These calculated values have been blurred a little, so none is exact.

For a system consisting of monolayer MoTe₂ stacked on monolayer WSe₂, the approximate r2SCAN+rVV10 with HSE06 band edges conduction band offset Ec(MoTe₂) − Ec(WSe₂) is about -0.78 eV.
With the approximate HSE06 functional, the barrier to long-range migration in three dimensions for Ga migration by the vacancy mechanism in SiC (F-43m, 3C, on Si's site, paired with a vacancy of Si, charge -2, unpaired electrons: 3) (remark: The lowest form has the vacancy as far from the guest as the definition allows, so they may repel, and be kept together only by the definition; If the spin changes on the way, to 1 unpaired electrons, the barrier in r2SCAN could be as low as 3.69 eV; If the spin changes on the way, to 1 unpaired electrons, the barrier in HSE06 could be as low as 3.60 eV) works out to about 4.03 eV.
The short answer is that the approximate r²SCAN E(d = 3.61 Å) − E(nearest pair) for q = 0 (lowest found) for N-site S neighboring N-site C in BN (#216) is about 0.15 eV.
With the approximate r2SCAN (VASP, unrelaxed) functional, the energy change on segregation from the bulk for the arsenic interstitial at site 1 (3 Ti and 5 Ge neighbours) in an amorphous Ti₀.₅₀Ge₀.₅₀ contact layer on germanium (sample 1) works out to about 0.75 eV.
Approximate HSE06+SOC | Al0.5Ga0.5N/Al0.625Ga0.375N on Al0.9375Ga0.0625N(0001) | conduction band offset Ec(Al₀.₆₂₅Ga₀.₃₇₅N) − Ec(Al₀.₅Ga₀.₅N) | about 0.46 eV
Evaluating the association energy ((Vac_Zr-Hᵢ)× from Vac_Zr′ + Hᵢ•, energy cost of separating the pair) for an interstitial H atom neighboring a Zr vacancy defect in HfZrO₄ (#7, ordered mixed crystal) (remark: the host may rearrange around v_Zr–H_i(0); the host may rearrange around v_Zr(-1); v_Zr can rearrange into a lower defect) with approximate HSE06 gives 1.84 eV.
Here the work of adhesion Wad for rigid separation for Zr3Be on amorphous SiO2 (remark: a learned potential made the glass) is given by approximate r²SCAN as 3.33 J/m2.
Approximate HSE06 puts the association energy (neutral pair from neutral constituents, energy cost of separating the pair) for a vacancy of O next to interstitial H in monoclinic ZrO2 (P21/c) (remark: the atom fills the vacancy) at about 2.68 eV.
Our approximate r²SCAN estimate of the upper limit on E_mig for 3D diffusion for diffusion of interstitial Ga in hexagonal La₂O₃ (charge state +3) (remark: The lowest form's or the saddle's largest moves, in the smaller cell and then in HSE06, add up to over 0.8 Å, so HSE06's value is less sure) is 2.7 eV.
The valence band offset Ev(LaAl₀.₂₅Sc₀.₇₅O₃) − Ev(KTaO₃) for LaAl0.25Sc0.75O3/KTaO3 on KTaO3(001), according to approximate dielectric-dependent hybrid+SOC, is -0.02 eV.
Going by approximate r²SCAN, the association energy ((Be_Al-Sc_Al)× from Be_Al× + Sc_Al×, energy cost of separating the pair) for Be on Al's site next to Sc on Al's site in wurtzite AlN (P63mc) should be -0.39 eV.
With the approximate r2SCAN+rVV10 with HSE06 band edges functional, the p-type SBH for cubic PtAl(100)/cubic AlP(100) (remark: this method failed a lab check: a barrier's change between two metals on one substrate) works out to 1.8 eV.
The predicted association energy ((Ca_Ga-Fᵢ)× from Ca_Ga′ + Fᵢ•, energy cost of separating the pair) for an interstitial F atom neighboring Ga-site Ca in hexagonal GaN (remark: Ca_Ga–F_i(0) can rearrange into a lower defect; Ca_Ga–F_i can rearrange into a lower defect; F_i can rearrange into a lower defect), using approximate HSE06, is 0.79 eV.
